{"compound": "amorphous Hf21.4Al13.1Nb3O47.5N15", "method": "ML-r2SCAN+rVV10", "remark": "a learned potential made the glass", "density (d) [g/cm3]": 7.6}